# Properties predicted by machine learning for materials that may not exist (not simulated directly)

amorphous Sr30.9Si6.4La5.5Mg2.7O54.5
functional: ML-HSE
remark: a learned potential made the glass
estimated bandgap with tail states: 4.30 eV

amorphous (Si0.54Hf0.46)O2
functional: ML-r²SCAN
remark: a learned potential made the glass
estimated bandgap with tail states: 4.40 eV